Wherever a method is named below, the value is a machine-learned estimate of what it would give, not a calculation or measurement. Some random noise has been added.

With the ML-predicted r²SCAN functional, the bulk-to-interface segregation energy for the rhodium silicide/germanium(110) interface with interstitial Au (remark: an idealized interface) works out to -2.3 eV.
In ML-predicted r²SCAN, the interfacial dopant segregation energy associated with the Sb_Si substitutional defect placed at the platinum (fcc)-on-silicon(001) interface (remark: an idealized interface) is about -0.7 eV.
The ML-predicted r²SCAN functional places the segregation energy (minimum dopant energy over interface sites minus its energy within the semiconductor) for the niobium-germanium/germanium(110) interface with the Ru_i defect (remark: an idealized interface) at -3.41 eV.
Question: For Al substituting for Si at the interface of a-Al0.6Hf0.4O1.7 on SiGe(001) (remark: an idealized interface; a learned potential made the glass), what is the segregation energy (negative when the best interface site is more stable than a site inside the semiconductor) in ML-predicted r²SCAN? Answer: -0.9 eV.
With ML-predicted r²SCAN, the segregation energy (energy change on moving the dopant from inside the semiconductor to its most stable interface site) for interstitial C sitting between the dinickel germanide film and the silicon(110) surface (remark: an idealized interface) is -1.8 eV.
System: interstitial Co placed at the alpha-FeSi2-on-SiGe(001) interface (remark: an idealized interface); functional: ML-predicted r²SCAN; interface segregation energy (referenced to the dopant inside the semiconductor, negative if the best interface site attracts it): -2.4 eV.
Within the ML-predicted r²SCAN approximation, the interfacial segregation energy for an interface between a-Sc0.9Si0.1O1.55 and germanium(001) containing Bi on a host lattice site (remark: an idealized interface; a learned potential made the glass) takes the value about -0.2 eV.
For the best-site segregation energy (interface minus semiconductor interior) for a-ScTaO4 on silicon(001) with interstitial Nb at the interface (remark: an idealized interface; a learned potential made the glass), the ML-predicted r²SCAN value is about 0.0 eV.
